A fitted model's guesses for known or invented materials (not calculations).

We ran ML-r2SCAN meta-GGA on Pd2RhSe2 [P-1] and found that its plasma frequency is 2.80 eV.